Approximate values from a learned model (not calculations)

| formula | space group | system | method | remark | result |
|---|---|---|---|---|---|
| MnW3(PO4)6 | Pmn21 | - | ML-r²SCAN+U | - | ΔH$_f$ -2.36 eV/atom |
| tin | I4/mmm | dilute Fe solute | ML-r2SCAN | - | heat of solution with respect to the pure elemental solute 1.46 eV |
| amorphous Ti64Si36 oxynitride with 29% N | - | - | an ML model of a learned potential | - | mass density 3.71 g cm⁻³ |
| BaPt$_2$In$_5$ | Immm | - | ML-r2SCAN | - | shear modulus G 33.3 GPa |
| CsScW$_2$O$_8$ | P$\bar{1}$ | - | ML-r²SCAN+rVV10 | - | effective mass of electrons 4.7 mₑ |
| BaSi | Cmcm | - | ML-r2SCAN | - | estimated electronic band gap 0.00 eV |
| Hg$_3$V$_{13}$N$_{12}$ | P$\bar{6}$m2 | - | ML-r2SCAN | - | ΔH$_f$ -1.10 eV/atom |
| interface of In$_{0.125}$Ga$_{0.875}$N with In$_{0.3125}$Al$_{0.4375}$Ga$_{0.25}$N on a (0001) GaN substrate | - | - | ML-HSE06 with spin–orbit coupling | this method failed a lab check | VBO (first layer − the second layer) 0.06 eV |
| Be$_4$SeO$_3$ | R3m | - | ML-GW (G₀W₀@HSE06) | - | estimated electronic band gap 5.59 eV |
| GSO (gadolinium oxyorthosilicate) | - | calculated at 300 K | ML-r2SCAN | - | lattice thermal conductivity κ$_{pure}$ of isotopically pure material 2.28 W/m-K |
| CaHf$_4$InC$_2$ | P$\bar{6}$m2 | - | ML-r2SCAN | - | estimated electronic band gap 0.00 eV |
| HoNb3O6 | P6322 | - | ML-r2SCAN | - | incompressibility 178 GPa |
| interface of In$_{0.125}$Al$_{0.5}$Ga$_{0.375}$As$_{0.9375}$P$_{0.0625}$ with Al$_{0.25}$Ga$_{0.75}$As$_{0.125}$P$_{0.875}$ on a (001) GaAs$_{0.75}$P$_{0.25}$ substrate | - | - | ML-HSE06 with spin–orbit coupling | this method failed a lab check | CBO (second layer − the first layer) -0.20 eV |
| ML WSe$_2$ supported on Ga(010) | - | - | ML-r²SCAN+rVV10 with HSE06 band edges | this method failed a lab check | electron Schottky barrier 0.83 eV |
| Rb$_3$SbS$_3$ | P2$_1$3 | - | ML-r²SCAN and r²SCAN+rVV10 | - | low-frequency dielectric constant 7.4 |
| Ge(110) with a Nb$_5$Si$_3$ overlayer | - | - | ML-r²SCAN with HSE06 band edges | this method failed a lab check | electron Schottky barrier 0.51 eV |
| orthorhombic SiS$_2$(100) deposited on monoclinic BiVO$_4$(11$\bar{1}$) | - | - | ML-r²SCAN+rVV10 with HSE06 band edges | - | VBO (film − the substrate) -0.52 eV |
| Ca$_3$V$_2$Ni$_6$Sn$_3$Pd$_8$ | Cmmm | (110) slab | ML-r2SCAN | - | E$_{vac}$ − E$_F$ 3.67 eV |
| AcH$_2$At | P$\bar{3}$m1 | (0001) slab, from the bulk band edges | ML-r²SCAN+rVV10 | - | ionization energy 5.86 eV |
| MgZn3Ga2Sb2N8 | P1 | - | ML-r²SCAN+rVV10 | - | shear modulus G 78 GPa |
| ML ZrNCl supported on Cu$_3$Au(111) | - | - | ML-r²SCAN+rVV10 with HSE06 band edges | this method failed a lab check | electron Schottky barrier 0.23 eV |
| amorphous SiO$_2$–HfO$_2$ dielectric stack incorporating a layer of Dy–Eu–O with cation fractions of 75% Dy and 25% Eu | - | - | ML-r2SCAN | a learned potential made the glass; this method failed a lab check; the HfO2 is largely crystalline | ΔV$_{th}$ -0.406 V |
| Cu$_3$BiO$_4$ | I$\bar{4}$2m | - | ML-r2SCAN | - | average linear thermal expansion coefficient at room temperature 8.6 ×10⁻⁶ K⁻¹ |
| BaCaPBr | R3m | - | ML-r²SCAN+rVV10 | - | hole effective mass 4.1 mₑ |
| SrLa$_2$O$_4$ | Fd$\bar{3}$m | missing Sr atom | ML-r²SCAN with HSE06 band edges | further charges may be stable | (0/1+) charge transition level above the VBM 1.03 eV |
| ZrNb$_{30}$In$_{18}$ReC$_5$ | I$\bar{4}$2m | - | ML-r2SCAN | - | incompressibility 152 GPa |
| Al(Rh) alloy at 400 K | - | - | ML-r2SCAN | - | ΔG$_{seg}$ (bulk → GB) -0.52 eV |
| Ba2LuGaSe5 | Cmc21 | Bi on Ga's site | ML-r²SCAN with HSE06 band edges | further charges may be stable | acceptor ionization energy (1−/0) 1.87 eV |
| RbSr$_4$Cd$_2$Cu$_3$Se$_4$S$_4$ | R$\bar{3}$m | (01$\bar{1}$2) slab | ML-r²SCAN+rVV10 | - | ionization energy 3.81 eV |
| Cd$_2$PdO$_4$ | Pbam | (110) slab, from the bulk band edges | ML-r2SCAN | - | ionization energy 5.02 eV |
| C-terminated WC(0001) (tungsten carbide type) covered by Al$_3$Sc(111) | - | - | ML-r²SCAN+rVV10 | this method failed a lab check | work of separation 5.41 J/m² |
| amorphous Co$_{55}$Y$_{23}$Al$_{13}$B$_9$ | - | - | ML-r2SCAN | a learned potential made the glass | E$_{form}$ -0.09 eV/atom |